# A fitted model's guesses for possibly hypothetical materials

- TiTa3Nb3 (P21/m, No. 11): ML-r²SCAN density of states at the Fermi level 1.4 per eV per atom
- W2CrHf2 (P4/mbm, No. 127): ML-r²SCAN density of states at the Fermi level 0.66 per eV per atom
- TiV6Al (Amm2, No. 38): ML-r²SCAN density of states at the Fermi level 0.9 per eV per atom
- B2IrO6 (P42/mnm): ML-r2SCAN+U density of states at the Fermi level 0.16 per eV per atom
- OsRh2Ir3 (C2/m, No. 12): ML-r²SCAN density of states at the Fermi level 0.9 per eV per atom
- Ga3Mn2 (Fdd2, No. 43): ML-r²SCAN density of states at the Fermi level 0.43 per eV per atom
- Y3Zn2MnS8 (R-3m, No. 166): ML-r²SCAN density of states at the Fermi level 0.17 per eV per atom
- La2RhGa4Sn2 (I4/mmm, No. 139): ML-r²SCAN density of states at the Fermi level 0.41 per eV per atom
- Sc2Cr2C3 (C2/m, No. 12): ML-r²SCAN density of states at the Fermi level 0.40 per eV per atom
- Rh5CuMg4 (P4/mmm): ML-r²SCAN density of states at the Fermi level 0.68 per eV per atom
- Ag6Zn2Si (Imm2, No. 44): ML-r²SCAN density of states at the Fermi level 0.25 per eV per atom
- Ba2Au7As (P312, No. 149): ML-r²SCAN density of states at the Fermi level 0.26 per eV per atom
- TaMn2Ti9 (P4/mmm, No. 123): ML-r²SCAN density of states at the Fermi level 1.0 per eV per atom
- CrRh5 (P6322, No. 182): ML-r²SCAN density of states at the Fermi level 1.0 per eV per atom
- CuRhTeO6 (C2/c): ML-r2SCAN+U density of states at the Fermi level 0.34 per eV per atom
- ZrCuAuAl (P63mc): ML-r²SCAN density of states at the Fermi level 0.48 per eV per atom
- Cr2NiSe6 (P-31m): ML-r2SCAN+rVV10 density of states at the Fermi level 0.44 per eV per atom
- Sc3Ru4Zn (R-3m): ML-r²SCAN density of states at the Fermi level 0.8 per eV per atom
- MnHfTi4N5 (P4/nmm, No. 129): ML-r²SCAN density of states at the Fermi level 0.39 per eV per atom
- SnRhAg2 (I4/mmm): ML-r²SCAN density of states at the Fermi level 0.40 per eV per atom
- CaPtAl11 (C2/m, No. 12): ML-r²SCAN density of states at the Fermi level 0.36 per eV per atom
- Ti2Ni3P3 (Pnma, No. 62): ML-r²SCAN density of states at the Fermi level 0.55 per eV per atom
- MnBe2 (P63/mmc): ML-r²SCAN density of states at the Fermi level 0.21 per eV per atom
- Ba2GaAl4Ge3 (R3m): ML-r²SCAN density of states at the Fermi level 0.26 per eV per atom
- Y5HfN6 (C2/m, No. 12): ML-r²SCAN density of states at the Fermi level 0.12 per eV per atom
- Y4AuBi2 (R-3m, No. 166): ML-r2SCAN+rVV10 density of states at the Fermi level 0.64 per eV per atom
- BaLiZn4 (I4/m, No. 87): ML-r²SCAN density of states at the Fermi level 0.52 per eV per atom
- TiCoZnPd (F-43m, No. 216): ML-r²SCAN density of states at the Fermi level 0.38 per eV per atom
- Ta2Cu3 (I4/mmm, No. 139): ML-r²SCAN density of states at the Fermi level 0.57 per eV per atom
- Ti5GeCo4 (P4/mmm, No. 123): ML-r²SCAN density of states at the Fermi level 0.55 per eV per atom
- BaRh5Si3 (Cmcm): ML-r²SCAN density of states at the Fermi level 0.43 per eV per atom
- Al4Pt2GaGe (P-6m2, No. 187): ML-r²SCAN density of states at the Fermi level 0.18 per eV per atom